K8Ba8Al7FeH48 in #82; ML-DFT (r2SCAN); hole effective mass: 14 m₀
Y3Mg3Cu7Si3Te17 (210) surface in #115; ML-r²SCAN+rVV10; valence band maximum below the vacuum level: 4.9 eV
tantalum gallium boride (Ta8GaB18) in #187; ML-DFT (r2SCAN); bulk modulus B: 285 GPa
Al0.77Hf0.23O1.175N0.294 glass; ML-DFT (r2SCAN) (remark: a learned potential made the glass); zero-frequency dielectric constant: 12
Sb33Ge10S57 glass; ML-r²SCAN+D3 (remark: a learned potential made the glass); predicted band gap excluding tail states: 1.9 eV
Al0.125Ga0.875P/Al0.625Ga0.375As on InP(110); ML-HSE06 + SOC (remark: this method failed a lab check); barrier height for electrons going from Al0.125Ga0.875P to Al0.625Ga0.375As: 0.4 eV
strontium tungsten sulfide (SrWS2) in #2, (101) facet; ML-r²SCAN+rVV10; surface energy γ: 0.7 J m⁻²
ordered Ba1.5Sr1.5ScCoO6 in #167; ML-DFT (r2SCAN); bulk modulus B: 117 GPa
amorphous La54Co46 oxide; ML-r²SCAN+rVV10 (remark: a learned potential made the glass); formation energy per atom (E_form): -2.9 eV per atom
zirconium tin sulfide (ZrSnS) in #129, (001) facet; ML-DFT (r2SCAN); surface energy γ: 0.5 J m⁻²
Pm-3m FeCo(110) contact to P-1 Fe3Al2Si3(001); ML-r²SCAN+rVV10 with HSE06 band edges (remark: this method failed a lab check); Ec − EF at the interface: 0.9 eV
Hf0.75Y0.25O0.823N0.701 glass; ML-r²SCAN with HSE06's shift (remark: a learned potential made the glass; this method failed a lab check); predicted optical band gap (Tauc): 3.3 eV
K2NaOBr (110) surface in #123; ML-DFT (r2SCAN); valence band maximum below the vacuum level: 2.2 eV
Fm-3m Rh(100) on Pm-3m RuAl(110), fit 2; ML-r²SCAN+rVV10 (remark: this method failed a lab check); work of separation (WoS): 5.4 J m⁻²
GeS2 in #227; ML-HSE06+D3; ε(0): 15
Ni2PtGa in I4/mmm; ML-DFT (PBEsol); rigidity modulus: 76 GPa